# ML estimates for real and hypothetical materials

CsClF₆ [R-3, #148] was studied in ML-r²SCAN, where its Debye temperature θ_D from the average phonon frequency equals 453 K. Within ML-r²SCAN, Al₁₂As₂C₆S₁₄O₃ [P-1, #2] is found to have a Debye temperature θ_D from the average phonon frequency of 728 K. Within ML-r²SCAN, KHCrO3 [Fmmm] is found to have a Debye temperature θ_D from the average phonon frequency of 1055 K. Within ML-r²SCAN+rVV10, Ga2BiTe3Pd2 [P6/mmm] is found to have a Debye temperature θ_D from the average phonon frequency of 220 K. Within ML-r²SCAN, Ba₂ZnRhO₆ [Fm-3m, #225] is found to have a Debye temperature θ_D from the average phonon frequency of 533 K. CuIn₂AsS₂ [I-4m2, #119] was studied in ML-r²SCAN, where its Debye temperature θ_D from the average phonon frequency equals 322 K. MgAl₆SiAs₈ [P-42₁m, #113] was studied in ML-r²SCAN+rVV10, where its Debye temperature θ_D from the average phonon frequency equals 455 K. Within ML-r²SCAN, Sr9Te2W3O22 [P2] is found to have a Debye temperature θ_D from the average phonon frequency of 584 K. Within ML-r²SCAN, Sr3Al2Ge3O12 [Ia-3d] is found to have a Debye temperature θ_D from the average phonon frequency of 752 K. Within ML-r²SCAN, RaGd₃RuO₇ [P6₃/mmc, #194] is found to have a Debye temperature θ_D from the average phonon frequency of 535 K. Within ML-r²SCAN+rVV10, TlErTe2 [R-3m] is found to have a Debye temperature θ_D from the average phonon frequency of 157 K. Within ML-r²SCAN+rVV10, CrAsSe₂S₂ [P1, #1] is found to have a Debye temperature θ_D from the average phonon frequency of 378 K. Li₂BeGeO₄ [Pmn2₁, #31] was studied in ML-r²SCAN, where its Debye temperature θ_D from the average phonon frequency equals 922 K. Within ML-r²SCAN, Fr₃Mo₂O₇Cl [P6₃/mmc, #194] is found to have a Debye temperature θ_D from the average phonon frequency of 540 K. Tl₂SiN₂ [P-1, #2] was studied in ML-r²SCAN+rVV10, where its Debye temperature θ_D from the average phonon frequency equals 631 K. Ca3Ni2PN9 [Im-3] was studied in ML-r²SCAN, where its Debye temperature θ_D from the average phonon frequency equals 831 K.